Machine-learning estimates, not calculations

Q: What does estimated HSE06 give for W hopping via vacancies in Al2O3 (C2/m) (θ-phase, on Al's site, paired with a vacancy of Al, charge 0)?
A: The diffusion barrier is 3.04 eV.

Q: What does estimated r2SCAN give for Te_int, q = +2 in wurtzite BeO?
A: The activation energy for migration is 1.96 eV.

Q: What does ML-predicted r2SCAN give for the 0 state of interstitial Co atoms in orthorhombic YF3?
A: The migration barrier is 0.78 eV.

Q: What does surrogate r2SCAN give for O_int in charge state 0 in GaAs (zinc-blende)?
A: The migration barrier is 1.9 eV.

Q: What does surrogate r2SCAN give for As(O) diffusing via V(O) with charge -1 in MgO (Fm-3m) (rock-salt)?
A: The migration barrier is 4.78 eV.

Task: estimate the ML-estimated r2SCAN result for Pd_int, q = +2 in litharge-type SnO.
Answer: long-range migration barrier 0.93 eV

Q: What does estimated r2SCAN give for Sr migration by the vacancy mechanism in TaC (Fm-3m) (rock-salt, on C's site, paired with a vacancy of C)?
A: The migration barrier is 4.04 eV.

Q: What does estimated HSE06 give for interstitial Cu in charge state 0 in Ge (Fd-3m) (diamond-cubic)?
A: The long-range migration barrier is 0.17 eV.

Task: estimate the ML-estimated r2SCAN result for Sb in interstitial configuration carrying total charge -1 in zinc-blende ZnS.
Answer: kinetic barrier to long-range diffusion 0.77 eV

Task: estimate the estimated r2SCAN result for the -1 state of I_N–V_N pair in Si2N2O (Cmc21) (orthorhombic).
Answer: rate-limiting migration barrier 4.67 eV

Task: estimate the surrogate r2SCAN result for As on interstitial sites carrying total charge +3 in Si3N4 (P63/m) (β-phase).
Answer: migration barrier 0.27 eV

Q: What does ML-predicted r2SCAN give for the +2 state of Mn interstitial in HfSiO4 (I41/amd) (zircon-type)?
A: The long-range migration barrier is 0.45 eV.

Task: estimate the estimated HSE06 result for the +2 state of Sr atom at an interstitial site in Sc2O3 (Ia-3) (bixbyite).
Answer: migration barrier 1.97 eV

Task: estimate the ML-r2SCAN result for Al in interstitial configuration, q = -1 in bulk 2H-MoS2.
Answer: migration enthalpy 1.3 eV

Q: What does surrogate r2SCAN give for W_Zn bound to a nearest-neighbour Zn vacancy with charge +2 in ZnTe (F-43m) (zinc-blende)?
A: The hopping barrier for long-range diffusion is 1.79 eV.

Task: estimate the ML-r2SCAN result for Pd_i [+2] in HfO2 (P21/c) (monoclinic).
Answer: rate-limiting migration barrier 3.66 eV

Task: estimate the surrogate r2SCAN result for the Ga_Se–V_Se complex, q = +1 in zinc-blende ZnSe.
Answer: diffusion barrier 1.77 eV

Q: What does surrogate r2SCAN give for diffusing Si interstitials, q = +2 in C (diamond-cubic)?
A: The kinetic barrier to long-range diffusion is 2.06 eV.

Q: What does ML-r2SCAN give for interstitially diffusing Ru with charge 0 in CdTe (F-43m) (zinc-blende)?
A: The hopping barrier for long-range diffusion is 0.72 eV.

Task: estimate the ML-predicted r2SCAN result for Ge migration by the interstitial mechanism in GaP (F-43m) (zinc-blende, charge 0).
Answer: migration barrier 0.77 eV

Task: estimate the surrogate r2SCAN result for interstitial Ca diffusion in LaAlO3 (R-3c) (rhombohedral, charge +2).
Answer: migration barrier 1.52 eV

Task: estimate the ML-estimated HSE06 result for Hf in interstitial configuration in charge state +1 in InP (zinc-blende).
Answer: migration barrier 1.54 eV

Task: estimate the ML-estimated HSE06 result for Br(i), q = +3 in SiO2 (α-quartz).
Answer: hopping barrier for long-range diffusion 0.84 eV

Task: estimate the surrogate r2SCAN result for diffusing Fe interstitials [+1] in rutile GeO2.
Answer: migration energy 0.4 eV

Q: What does surrogate HSE06 give for Sr(i) in charge state +2 in ZrO2 (monoclinic)?
A: The migration energy is 2.28 eV.

Q: What does estimated HSE06 give for interstitial I, q = -1 in SiC (4H)?
A: The energy barrier for diffusion (excluding formation) is 1.37 eV.

Task: estimate the estimated r2SCAN result for Be atom at an interstitial site [0] in bulk hexagonal BN.
Answer: rate-limiting migration barrier 0.27 eV

Q: What does ML-estimated r2SCAN give for O_int in C54 TiSi2?
A: The migration energy is 1.02 eV.

Task: estimate the surrogate r2SCAN result for C interstitial in charge state +2 in bixbyite In2O3.
Answer: migration enthalpy 1.59 eV

Q: What does estimated r2SCAN give for Ni_int(+3) in GaN (wurtzite)?
A: The kinetic barrier to long-range diffusion is 1.36 eV.

Task: estimate the ML-predicted HSE06 result for migration of interstitial Co in La2O3 (P-3m1) (hexagonal, charge +3).
Answer: migration barrier 1.37 eV

Task: estimate the surrogate r2SCAN result for the Br_Si–V_Si complex in the -1 charge state in silicon.
Answer: long-range migration barrier 1.74 eV